Calculated results with some random noise added

Crystal; Symmetry; System; Method; Remark; Result
monoclinic HfO₂; -; La_Hf-Mg_Hf; approximate hybrid DFT (HSE06); the host may rearrange around La_Hf–Mg_Hf(0); E_bind for neutral pair from neutral constituents (isolated defects minus complex) 0.88 eV
β-Ga₂O₃; C2/m; In_Ga-Li_Ga; approximate hybrid DFT (HSE06); the host may rearrange around In_Ga–Li_Ga(+2); E_bind for (In_Ga–Li_Ga)•• formed from In_Ga× + Li_Ga• + h⁺ (isolated defects minus complex) 0.22 eV
4H-SiC; -; P_C-Sc_Si; approximate hybrid DFT (HSE06); -; ε(+/0) − Ev 0.47 eV
rutile GeO₂; -; Ga_Ge-Ga_Ge; approximate hybrid DFT (HSE06); -; ε(0/−) − Ev 0.04 eV
bixbyite In2O3; Ia-3; Al on In's site next to Si on In's site; approximate hybrid DFT (HSE06); -; Ec − ε(2+/+) 1.56 eV
sapphire (Al₂O₃); -; Ca_Al-F_O; approximate hybrid DFT (HSE06); -; E_bind for (Ca_Al–F_O)•• formed from Ca_Al• + F_O• (isolated defects minus complex) 0.18 eV
MgO; Fm-3m; Vac_Mg-Vac_Mg; approximate hybrid DFT (HSE06); -; ε(2−/3−) − Ev 1.99 eV
2H-AlN; -; Ga_Al-Ga_Al; approximate hybrid DFT (HSE06); -; E_bind for EF at midgap (isolated defects minus complex) -0.15 eV
α-quartz SiO2; P3221; C on O's site next to Mg on Si's site; approximate hybrid DFT (HSE06); -; ε(−/2−) − Ev 4.93 eV
ordered Hf₀.₅Zr₀.₅O₂; Pc; C_O-N_O, atomically ordered alloy; approximate hybrid DFT (HSE06); "C_O–N_O(+5) may not be converged; a level of C_O–N_O may be missing"; ε(5+/3+) − Ev 2.69 eV